Rough figures, taken from calculations and perturbed at random.

The approximate HSE06 data give the interfacial segregation energy (Si bulk reference) for interstitial Na at the Si0.5Ge0.5/Si(001) interface (1.69×10¹⁴ per cm²) (remark: the alloy is an ordered stand-in) as -0.2 eV.
Modelling Cl as an interstitial at the interface of In0.25Ga0.75N on GaN(0001) (2.85×10¹⁴ per cm²) with approximate HSE06, one finds that the E(solute at interface) − E(solute in bulk GaN) is about -1.11 eV.
When substitutional C on Ge or Si sites at the Si0.5Ge0.5/Si(110) interface (1.19×10¹⁴ per cm²) (remark: the alloy is an ordered stand-in) is treated with approximate HSE06, the E(solute at interface) − E(solute in bulk Si0.5Ge0.5) is -0.11 eV.
The table lists the approximate r2SCAN E(solute at interface) − E(solute in bulk GaN) for Be incorporated on Ga or In sites at the In0.25Ga0.75N/GaN(0001) heterojunction interface (2.85×10¹⁴ per cm²) as about -0.19 eV.
In the case of substitutional Mg on the Ga site at the InAs/GaSb(001) interface (1.33×10¹⁴ per cm²), the E(solute at interface) − E(solute in bulk GaSb) from approximate HSE06 is 0.0 eV.
According to approximate r2SCAN, the E(solute at interface) − E(solute in bulk In0.5Ga0.5As) for Sc incorporated on Ga or In sites at the In0.5Ga0.5As/InP(001) heterojunction interface (0.72×10¹⁴ per cm²) equals about -0.16 eV.
The table lists the approximate r2SCAN E(solute at interface) − E(solute in bulk Si0.5Ge0.5) for In in place of Ge or Si at the interface of Si0.5Ge0.5 on Si(001) (0.84×10¹⁴ per cm²) (remark: the alloy is an ordered stand-in) as 0.14 eV.
Density functional theory with approximate r2SCAN puts the E(solute at interface) − E(solute in bulk Si0.5Ge0.5) for substitutional S on Ge or Si sites at the Si0.5Ge0.5/Si(110) interface (1.19×10¹⁴ per cm²) (remark: the alloy is an ordered stand-in) at about -0.02 eV.
